A fitted model's guesses for possibly hypothetical materials (not simulated directly).

## In2Bi3Te2Pd10Pt3 [Pmma], (011) surface
ML-r²SCAN+rVV10 results
specific surface energy: 1.1 J/m2

## Ta24Cr2Os2Pd3 [Cccm], (111) surface
ML-DFT (r2SCAN) results
specific surface energy: 2.9 J/m2

## (100)-oriented orthorhombic AsOF surface [P212121, #19]
ML-r²SCAN+rVV10 results
specific surface energy: 0.2 J/m2

## Hf2Ta2C2AsP [P-6m2], (10-10) surface
ML-DFT (r2SCAN) results
specific surface energy: 2.1 J/m2

## (100)-oriented tetragonal CaCu2Sb2 surface [P4/nmm, #129]
ML-r²SCAN+rVV10 results
specific surface energy: 0.7 J/m2

## (111)-oriented tetragonal Fe3RuIr12 surface [P4/mmm, #123]
ML-DFT (r2SCAN) results
specific surface energy: 2.7 J/m2

## (010)-oriented monoclinic CuFeSe4 surface [P21/c, #14]
ML-DFT (r2SCAN) results
specific surface energy: 0.3 J/m2

## Fe3GaAs2 [Cmmm], (021) surface
ML-DFT (r2SCAN) results
specific surface energy: 0.8 J/m2

## (110)-oriented monoclinic ScGa7Al24N32 surface [Cm, #8]
ML-DFT (r2SCAN) results
specific surface energy: 2.3 J/m2

## (101)-oriented orthorhombic Y14Cd4Bi2IrRh2Au surface [Pnnm, #58]
ML-DFT (r2SCAN) results
specific surface energy: 1.0 J/m2

## (530)-oriented orthorhombic InAl4Sb5 surface [Cmc21, #36]
ML-DFT (r2SCAN) results
specific surface energy: 0.5 J/m2

## (111)-oriented orthorhombic InW3O4 surface [Pmm2, #25]
ML-DFT (r2SCAN) results
specific surface energy: 1.1 J/m2

## (111)-oriented monoclinic Na2HPO3 surface [P21/c, #14]
ML-r²SCAN+rVV10 results
specific surface energy: 0.5 J/m2

## (0001)-oriented hexagonal Mo4CuC2 surface [P63/mmc, #194]
ML-DFT (r2SCAN) results
specific surface energy: 2.4 J/m2

## (001)-oriented orthorhombic CuInHfO4 surface [P212121, #19]
ML-r²SCAN+rVV10 results
specific surface energy: 1.2 J/m2

## (0001)-oriented WC-type MoP surface
ML-DFT (r2SCAN) results
specific surface energy: 2.6 J/m2